Estimates, from a fitted model

Columns: ML-estimated highest Raman-active frequency [THz]; ML-estimated θ_D [K]; ML-estimated total thermal conductivity [W/(m K)]; ML-estimated ΔH_f [eV/atom]
sodium orthovanadate: 25.8 427 2.62 -2.31
KBrO2 [#47]: 21.8 205 1.52 -0.82
potassium zinc oxide K6ZnO4: 13.2 296 1.70 -1.46
Cr2Rb3P3S12: 18.6 216 1.10 -0.87
Co0.2Mn1.8GeS4: 12.3 311 1.93 -0.77
silver iron fluoride AgFeF3: 13.4 303 1.87 -1.95
Mg2CoH6: 60.6 678 3.85 -0.27
Fe3Ba2H3Ge3O14: 50.7 398 2.68 -1.98
rubidium ruthenium fluoride Rb2RuF6: 17.9 221 1.27 -2.56
magnesium iron fluoride Mg2FeF6: 16.5 555 4.08 -3.39
Rb2NaMnC6O6: 56.0 301 1.81 -1.17
potassium magnesium chloride K3Mg2Cl7: 9.65 284 1.64 -2.28
RbBrCu5V2O10 [P-3]: 26.9 318 1.72 -1.51
magnesium aluminum boride Mg0.712Al0.178B2: 26.8 1002 84 -0.22
Cd2Te2H3SO5F3: 60.2 212 0.82 -1.36
lanthanum iron oxide La3FeO6: 19.4 386 3.03 -3.27
lithium vanadium lead oxide LiV3Pb3O12: 28.8 283 1.39 -2.01
TiFeBi0.78Nd0.22PbO6: 21.4 335 1.61 -2.09
thallium rubidium chloride Tl0.95Rb0.05Cl: 2.22 134 0.448 -1.10
Zn4Mn2O9H2: 52.4 432 2.66 -1.68
potassium calcium hydride K3CaH5: 29.8 343 3.68 -0.39
barium strontium iron oxide Ba7Sr2Fe5O20: 21.9 329 1.59 -2.43
vanadium silicide VSi: 14.8 651 22.4 -0.52
In2NiSnS6: 11.0 253 1.45 -0.62